crystal	symmetry	method	vibrational Helmholtz free energy at 1000 K [meV per atom]
Ga3Te3PdBr5	No. 58	ML-r2SCAN+rVV10	-493